Machine-learning estimates for known or invented materials

La4As2TeS (space group Imma); ML-r²SCAN+rVV10; shear modulus of elasticity 40.5 GPa
Li8K2Si4TeS (space group Pmmm); ML-PBEsol; shear modulus of elasticity 21.9 GPa
strontium zirconium platinum germanide (Sr2ZrPt7Ge3) (space group I-4m2); ML-r2SCAN; shear modulus of elasticity 47.7 GPa
Al9Ga3BeSc2Si (space group P2); ML-r2SCAN; shear modulus of elasticity 53 GPa